Estimates, from a fitted model

Each compound, then its ML-estimated Debye temperature θ_D [kelvin]
H<sub>6</sub>CN<sub>10</sub>O 280
Cs<sub>0.9215</sub>Rb<sub>0.0285</sub>Ni<sub>1.86</sub>Se<sub>2</sub> 160
Nd<sub>0.94</sub>Er<sub>0.06</sub> 160
BaIr<sub>4</sub>Ga<sub>12</sub> 260
YMg<sub>2</sub>Pb 260
Ba<sub>0.89</sub>Ni<sub>4</sub>Ge<sub>0.36</sub>Si<sub>11.64</sub> 520
HfPtP 270
YbAl<sub>2</sub>As<sub>2</sub> 310